| Formula | Symmetry | Functional | Bulk modulus [GPa] |
|---|---|---|---|
| ZnIn2SiP4 | I-4, no. 82 | ML-r²SCAN+rVV10 | 81 |